Learned estimates of DFT results for known or invented materials (not simulated directly).

ML-r²SCAN with HSE06 band edges gives the LaH2/AlGaN2 (000-1) contact (remark: this method failed a lab check) an electron barrier of 2.0 eV.
ML-r²SCAN with HSE06 band edges predicts that the NbSn2/InGaAs2 (110) contact (remark: this method failed a lab check) has an electron barrier of 0.0 eV.
ML-r²SCAN with HSE06 band edges gives LaNi3 on c-BN(110) (remark: this method failed a lab check) an electron barrier of 2.3 eV.
ML-r²SCAN with HSE06 band edges predicts that Zr3Au on ZnSe(001) (remark: this method failed a lab check) has an electron barrier of 0.8 eV.